formula  space group  case  functional  monoisotopic lattice thermal conductivity [W m⁻¹ K⁻¹]
trigonal lanthanum oxysulfide  P-3m1, no. 164  at 300 K  ML-r2SCAN  11